At the ML-HSE06 + spin-orbit coupling level, an AlP0.5625As0.4375/Al0.0625In0.9375As heterostructure grown on GaAs(001) (remark: this method failed a lab check) shows a valence band offset ΔE_v (positive if lower in In0.9375Al0.0625As) of -1.00 eV.

At the ML-r²SCAN+U level, Ni2ZrO4 in Fd-3m shows a shear modulus μ of 51 GPa.

According to ML-DFT (r2SCAN), Mg2CuGe6 in P3_1 has an E_f of 0.02 eV atom⁻¹.

At the ML-DFT (r2SCAN) level, Ag3Ga2AlSe6 in I-4 shows a compression modulus of 58 GPa.

At the ML-hybrid DFT (HSE06) level, MgSc6S8 in Fm-3m shows an estimated energy band gap of 0.00 eV.

According to an ML model of the study of a defect (r²SCAN, against HSE06's band edges), interstitial H in AlGeAsO6 in P42nm (remark: further charges may be stable) has a defect formation energy for a midgap Fermi level, minimized over the allowed atomic chemical potentials of 0.70 eV.

At the ML-DFT (r2SCAN) level, MgAg on top of AlGaN2(0001) shows an interface energy of 1.08 J/m^2.

At the ML-DFT (r2SCAN) level, Mg4Fe5 in I4/mmm shows an E_f of 0.17 eV atom⁻¹.

At the ML model of the study of a defect (r²SCAN, against HSE06's band edges) level, titanium incorporated on the zirconium sublattice (Ti_Zr) in ZrTaN3 in Pnma (remark: further charges may be stable) shows a defect formation energy for a midgap Fermi level, minimized over the allowed atomic chemical potentials of 1.24 eV.

According to ML-DFT (r2SCAN), Li4CaGe2C3O12 in C2/m has a conduction-band effective mass of 1.27 m_e.

According to ML-r²SCAN+rVV10, MgCd4Se5 in R3m has a conduction-band effective mass of 0.130 m_e.

According to ML-DFT (r2SCAN), Au2Ga on AlN(0001) has an interface energy of 1.32 J/m^2.

According to ML-r²SCAN+rVV10 with HSE06 band edges, the Bi(0001)–Zr-terminated SrZrO3(010) interface has an n-type Schottky barrier height of 2.63 eV.

According to ML-DFT (r2SCAN), PaC2In in Fm-3m has a shear modulus μ of 74 GPa.

At the ML-DFT (r2SCAN) level, SmMo in C2/m shows an ω_p of 3.09 eV.

According to ML-DFT (r2SCAN), V3MoRh4 in Pmma has a shear modulus μ of 107 GPa.

At the ML-r²SCAN+rVV10 with HSE06 band edges level, the Cu(001)–corundum-type Ga2O3(01−12) interface shows an n-type Schottky barrier height of 1.34 eV.

At the ML-DFT (r2SCAN) level, VPd6Ga in P4/mmm shows an estimated energy band gap of 0.00 eV.

According to ML-HSE06 + spin-orbit coupling, a MgSe/Al0.75In0.25As heterostructure grown on InP(001) (remark: this method failed a lab check) has a conduction band offset ΔE_c (positive if lower in MgSe) of -0.10 eV.

At the ML-DFT (r2SCAN) level, Sc3Hf4Ir4Pt3Sb7 in R3m shows an optical dielectric constant calculated with r2SCAN of 15.6.

At the ML-DFT (r2SCAN) level, Mn2ZrAl in Fm-3m shows a compression modulus of 89 GPa.

At the ML-r²SCAN with HSE06 band edges level, Mo5Si3 on top of AlN(0001) (remark: this method failed a lab check) shows an n-type Schottky barrier height of 2.44 eV.

At the ML-DFT (r2SCAN) level, Ba3LaTi4S12 in Im-3m shows an E_f of -1.98 eV atom⁻¹.

According to ML-r²SCAN+rVV10 with HSE06 band edges, F-43m SiGe(110) grown on I-42d CuGaSe2(101) has a valence band offset ΔE_v (positive if lower in CuGaSe2) of 0.64 eV.